Rough figures, taken from calculations and perturbed at random

When interstitially diffusing C with charge 0 in ZnSe (zinc-blende, unpaired electrons: 2) is calculated with approximate r2SCAN (remark: If the spin changes on the way, to 0 unpaired electrons, the barrier in r2SCAN could be as low as 0.99 eV; If the spin changes on the way, to 0 unpaired electrons, the barrier in HSE06 could be as low as 0.88 eV; In r2SCAN, in the smaller cell, this record's own spin lies at only 0.86 eV at the highest saddle of the path with 0 unpaired electrons), the kinetic barrier to long-range diffusion (in all three dimensions) is 1.32 eV.